Machine-learning estimates for possibly hypothetical materials (not calculations).

Task: estimate the ML-DFT-r2SCAN result for Nd5S4 (space group R-3m).
Answer: rigidity modulus 32.9 GPa